Y5Ir4In [P-6m2] by ML-r2SCAN → volume-normalized absorption cross section of a small nanosphere in water (400–700 nm) 18.8 μm²/μm³
SmGd7Mo8O32F8 [C2/m], at 300 K by ML-r2SCAN → median velocity of the phonons responsible for heat conduction 2.36 km s⁻¹
AlIrV6 [P4/nmm] by ML-r2SCAN → CIE 1976 lightness 81.9
SnNbBi2 [Fm-3m] by ML-r2SCAN → T_lum (film thickness 10 nm) 15.8 %
Si12H11N5O [R-3] by ML-r²SCAN+rVV10 → valence-band separation Ev1 − Ev2 0.044 eV
Hf3NiIr2GaAl2 [Amm2] by ML-r2SCAN → stiffness coefficient c66 119.2 GPa
PaTl2Br6 [P42/mnm] by ML-HSE06 → predicted direct band gap 3.07 eV
Hg2CuLa [P4/nmm] by ML-r²SCAN+rVV10 → absorptance averaged over the solar spectrum in the opaque limit 35.6 %
AlAs0.125Sb0.875–Al0.5625Ga0.4375As0.6875P0.3125 heterointerface on a (001) GaSb substrate by ML-HSE06+SOC → predicted band gap of AlAs0.125Sb0.875 1.50 eV
Al3RhNb2 [P63/mmc] by ML-r2SCAN → ρλ product along the best axis 12.8 ×10⁻¹⁶ Ω m²
CdCa3Cl8 [R-3m] by ML-r²SCAN+SOC → spin-splitting parameter α of the conduction band 0.0000 eV Å
AlPdNb [Amm2] by ML-r2SCAN → min. plasma freq. 2.60 eV